| Crystal | Space group | Theory | Result |
|---|---|---|---|
| PbMgHf2O6 | Pmc2_1, no. 26 | ML-r²SCAN shifted to the HSE06 gap | c-axis refractive index at 589 nm 2.19 |
| CaAg2F8 | I422 | ML-DFT-r2SCAN | highest piezoelectric d constant for shear deformation 0.76 pC/N |
| Sr2CuZn2 | Cmc21 | ML-DFT-r2SCAN | optical absorption per unit volume of a small spherical particle in water between 700 and 1350 nm 4.97 μm²/μm³ |
| Al4W3N8 | P63/mmc | ML-DFT-r2SCAN | κph,min 2.26 W/m-K |
| CoRhMnO6 | P-31c | ML-r²SCAN+U | transport spin polarization 63 % |
| K3Ni5Sn10SbAu9 | P4/nmm | ML-DFT-r2SCAN | predicted Eg^SOC 0.00 eV |
| Ca3Al2Si2 | P4_12_12, no. 92 | ML-DFT-r2SCAN | phonon contribution to the Helmholtz free energy (T = 1000 K) -335 meV/atom |
| Sc2Ga5 | R-3m, no. 166 | ML-DFT-r2SCAN | D(EF) 0.369 per eV per atom |
| NiPt4Ge2 | R-3m, no. 166 | ML-DFT-r2SCAN | C44 50.3 GPa |
| B28H36N2 | P-1, no. 2 | ML-r²SCAN+rVV10 | conduction-band density-of-states effective mass 5.4 m₀ |
| ZnNi4O8 | R-3m, no. 166 | ML-r²SCAN+U | average phonon frequency ⟨ω⟩ 425 cm-1 |
| V8Cu | C2/m, no. 12 | ML-DFT-r2SCAN | largest local moment 0.78 μ_B |